Machine-learning estimates, not calculations

Task: estimate the estimated HSE06 result for zinc substituting for aluminum beside indium replacing an aluminum atom in α-Al2O3 (remark: shallow levels aren't counted).
Answer: thermodynamic charge transition level (+1/0) from the valence band 0.57 eV

Q: What does ML-HSE06 give for a N atom occupying a Se site next to P on the W site in 2H-WSe2 (remark: shallow levels aren't counted)?
A: The 0/-1 thermodynamic level (from VBM) is 0.62 eV.

Task: estimate the estimated HSE06 result for interstitial Na next to substitutional Mo on the La site in rhombohedral LaAlO3 (space group R-3c) (remark: shallow levels aren't counted).
Answer: +4/+3 ionization level above the VBM 1.8 eV

Q: What does surrogate HSE06 give for one Fe atom in an interstitial position and a single Zr atom replacing Zn side by side in zinc-blende ZnSe (space group F-43m) (remark: shallow levels aren't counted)?
A: The E(+3/+2) − E_VBM is 0.73 eV.

Task: estimate the ML-estimated HSE06 result for the Mn_i defect in the first coordination shell of As occupying one Ti site in tetragonal SrTiO3 (space group I4/mcm) (remark: shallow levels aren't counted).
Answer: transition level for +4/+3 relative to the VBM 1.58 eV

Task: estimate the estimated HSE06 result for Re on Hf's site next to Zn on Zr's site in HfZrO4 (space group Pc) (an ordered alloy) (remark: shallow levels aren't counted).
Answer: transition level above valence band (+2/+1) 0.71 eV

Task: estimate the ML-HSE06 result for substitutional N on the F sublattice next to an extra, interstitial F atom in fluorite CaF2 (remark: shallow levels aren't counted).
Answer: transition level above valence band (+4/+3) 0.1 eV

Task: estimate the ML-predicted HSE06 result for Re on Mo's site next to interstitial N in 2H-MoS2 (space group P63/mmc) (remark: shallow levels aren't counted).
Answer: transition level above valence band (+2/+1) 0.04 eV